Machine-learning estimates, not calculations

Formula  Theory  Remark  Result
Zn (0001) on B-terminated TaB2 (0001)  estimated r2SCAN+rVV10  this method has passed no lab check, and failed one on pairs that react  ideal work of separation (W_sep) 1.61 J m-2
Zr3Te (110) [I-4]/Ca (110) [Fm-3m]  estimated r2SCAN+rVV10  -  separation work 1.73 J m-2
AgMg (110) on YB2 (10−11)  estimated r2SCAN+rVV10  this method has passed no lab check, and failed one on pairs that react  ideal work of separation (W_sep) 1.87 J m-2
Im-3m W(111) on P63/mmc C(0001)  estimated r2SCAN+rVV10  -  separation work 0.99 J m-2
VB (001) [Cmcm]/SrF2 (110) [Fm-3m]  estimated r2SCAN+rVV10  this method failed a lab check: work of separation  separation work 0.98 J m-2
LaH2 (111) [Fm-3m]/Ti2C (111) [Fd-3m]  estimated r2SCAN+rVV10  -  separation work 2.43 J m-2
Pbcn MgNb2O6(010) on I-42d SiO2(100)  estimated r2SCAN+rVV10  -  separation work 1.56 J m-2
P6/mmm SrAg5(10-10) on P-3m1 Ge2As2Te5(0001)  estimated r2SCAN+rVV10  this method failed a lab check: work of separation  separation work 1.18 J m-2
Rh (001) on LaInO3 (010)  estimated r2SCAN+rVV10  this method failed a lab check: a work of adhesion's change between two substrates  ideal work of separation (W_sep) 2.41 J m-2
R-3m PdCoO2(01-15) on R-3 CaSnO3(0001)  estimated r2SCAN+rVV10  this method failed a lab check: work of separation  separation work 1.32 J m-2
P4/mmm CuAu(110) on R32 Ni3Se2(10-11)  estimated r2SCAN+rVV10  -  separation work 1.61 J m-2
Gd2BiO2 (101) [I4/mmm]/PtSb (10-11) [P6_3/mmc]  estimated r2SCAN+rVV10  -  separation work 1.43 J m-2